Estimates, from a fitted model

Each compound, then its ML-estimated lattice thermal conductivity [W/(m K)]
AgHgPS$_{4}$ | 0.63
Nb$_{0.784}$Rb$_{0.016}$CoSb | 3.97
As$_{2}$MgSn (I$\bar{4}$2d, no. 122) | 8.6
LaMo$_{2}$Pd$_{10}$ | 3.44
AlGa$_{11}$InP$_{8}$Sb$_{5}$ | 10.9
Ho$_{3}$S$_{6}$Sm | 2.53
HoZn$_{1.05}$Pt$_{0.95}$ | 3.32
Ba$_{0.931}$Sr$_{0.049}$Fe$_{4}$Sb$_{12.08}$ | 1.92
PdSb$_{6}$Sn | 1.27
Ba3AlSb3 | 0.86
AlP$_{3}$Sr$_{3}$ | 1.87
In$_{4}$S$_{20}$Si$_{6}$Zr | 2.04
NaTe3 | 0.76
Hg$_{0.06}$Mg$_{0.94}$Cd$_{2}$ZnSe$_{4}$ | 3.29
OsSn$_{3}$ | 2.20
Sr2CdSb2 | 0.95
Fe$_{4}$P$_{2}$Zr | 5.9
Ga$_{2}$Sb$_{6}$Sr$_{5}$ | 0.96
La$_{0.85}$Ni$_{0.1}$Co$_{0.9}$Sb | 2.26
Ta4H6O4Sn | 5.2
KS$_{3}$V$_{3}$ | 5.6
CoNb$_{3}$O$_{6}$ | 7.9
Mn$_{3}$Os | 10.0
SrAg2Te2 | 0.61